# Predictions of a model fitted to DFT for materials that may not exist

Q: What does ML-DFT-HSE06 give for the (111) surface of Li6RuH8 in Fm-3m (from the bulk band edges)?
A: The VBM depth below vacuum is 4.37 eV.